# Machine-learning estimates for known or invented materials (not calculations)

ML-r2SCAN and r2SCAN+rVV10 run on NaCl·2H2O in P-1, #2 finished: ε_inf = 2.2
ML-r2SCAN run on Ba2LuZrHO5 in Pmc21, #26 finished: ε_∞ (r2SCAN) = 4.3
ML-HSE06 run on Na2Se2 in P63/mmc, #194 finished: ε_inf = 4.5
ML-r2SCAN run on Zr3GeO8 in Pmmm, #47 finished: ε_∞ (r2SCAN) = 4.9
ML-r2SCAN run on Sr4Bi2Sb4O19 in P-1 finished: ε_inf = 3.9
ML-r2SCAN run on BiGaZrO5 in C2/c, #15 finished: ε_∞ (r2SCAN) = 5.0
ML-HSE06 run on SiSeTe in R-3, #148 finished: ε_inf = 5.4
ML-r2SCAN run on RbGd3F10 in P63mc, #186 finished: ε_∞ (r2SCAN) = 2.4